Rough figures, taken from calculations and perturbed at random.

In this work, the hole injection barrier for YCu2 on a CdS(000-1) substrate (remark: this method failed its lab check) at the approximate r2SCAN with HSE06 band edges level is 1.8 eV.
For the hole injection barrier of the Ni(111)/ML GaSe junction (remark: this method failed a lab check: a barrier's change between two contacts, against spectra), approximate r2SCAN+rVV10 with HSE06 band edges yields about 1.73 eV.
When a-AlHoO3 on top of ML MoSe2 (remark: a learned potential made the glass; this method failed its lab check; 4f levels left out) is treated with approximate r2SCAN with hybrid band edges, the valence band discontinuity ΔEv (positive if higher in MoSe2) is about 2.2 eV.
The short answer is that the approximate r2SCAN+rVV10 with HSE06 band edges hole injection barrier for Tl(0001) on a LaGaO3(110) substrate (remark: this method failed a lab check: a barrier's change between two metals on one substrate) is 4.5 eV.
The approximate r2SCAN with HSE06 band edges functional places the hole injection barrier for Ti2Ga on a Ge(111) substrate (remark: this method failed its lab check) at about 0.20 eV.
If you need the hole injection barrier for Sn(110) on a HfS2(0001) substrate (remark: this method failed a lab check: a barrier's change between two metals on one substrate), approximate r2SCAN+rVV10 with HSE06 band edges gives 1.72 eV.
Based on approximate r2SCAN+rVV10 with HSE06 band edges, the hole injection barrier for the Re(0001)/ML BiOI junction (remark: this method failed a lab check: a barrier's change between two contacts, against spectra) is estimated at about 2.6 eV.
The approximate r2SCAN with HSE06 band edges prediction for the hole injection barrier of MgEr on an InAlP2(110) substrate (remark: this method failed its lab check; 4f levels left out) is 1.23 eV.
Next is Pt2Si on ZnSe(001) (remark: this method failed a lab check: a barrier's change between two contacts on one III–V crystal; this method failed a lab check: a barrier's change between two nitrides or other such compounds on Si or Ge), where approximate r2SCAN with HSE06 band edges puts the hole injection barrier at about 1.9 eV.
Within approximate r2SCAN+rVV10 with HSE06 band edges, the hole injection barrier for P4/mmm TaRu(101) on P42/mnm ZnSb2O6(100) (remark: this method failed a lab check: a barrier's change between two metals on one substrate) comes to 3.4 eV.
The approximate r2SCAN with HSE06 band edges functional places the hole injection barrier for TiSi on a Ge(111) substrate at about 0.35 eV.
Note on the Rh(110)/ML PbI2 junction (remark: the sheet didn't stay whole; this method failed a lab check: a barrier's change between two contacts, against spectra): hole injection barrier with approximate r2SCAN+rVV10 with HSE06 band edges is 1.6 eV.
As for Mg2Y on a Ge(111) substrate (remark: this method failed its lab check), the hole injection barrier with approximate r2SCAN with HSE06 band edges comes out at about 0.7 eV.
Within approximate r2SCAN with HSE06 band edges, the hole injection barrier for a-Al2O3 with a Ta3Ti metal gate (remark: a learned potential made the glass; doubtful) comes to about 4.97 eV.
For Nb5B6(010) on a Cu2O(111) substrate (remark: this method failed a lab check: a barrier's change between two metals on one substrate), we find the approximate r2SCAN+rVV10 with HSE06 band edges hole injection barrier to be about 1.58 eV.
At the approximate r2SCAN+rVV10 with HSE06 band edges level, the hole injection barrier for P4/mmm CoPt(101) on P63/mmc MoS2(0001) (remark: this method failed a lab check: a barrier's change between two metals on one substrate) is about 1.5 eV.
Entry for NbAl3 on a 6H-SiC(0001) substrate (remark: this method failed its lab check): approximate r2SCAN with HSE06 band edges hole injection barrier = about 1.9 eV.
In approximate r2SCAN with HSE06 band edges, the hole injection barrier associated with Ca5Si3 on a Si(100) substrate, with segregated Sn (remark: this method failed its lab check) is about 0.4 eV.
